Be2 S4 Si1 (P2_1, No. 4) | ML-r²SCAN and r²SCAN+rVV10 | static ε_r 7.2
Ag4 Cr1 O4 Te1 (P2_13, No. 198) | ML-DFT (r2SCAN) | static ε_r 13.9
Fe2 Li1 Na1 O4 (Ibca, No. 73) | ML-r²SCAN+U | static ε_r 15.5
Be2 H2 O3 Rb1 Y1 (R32, No. 155) | ML-DFT (r2SCAN) | static ε_r 8.5
Ca1 Cr2 O4 (C2/m, No. 12) | ML-r²SCAN+U, with HSE06's ε∞ | static ε_r 9.7
pyrochlore La2Sn2O7 | ML-hybrid DFT (HSE06) | static ε_r 16.8
Al1 La3 O6 (I2_13, No. 199) | ML-r²SCANh | static ε_r 16.7
pyrochlore Yb2Ge2O7 | ML-r²SCAN and HSE06 | static ε_r 15.1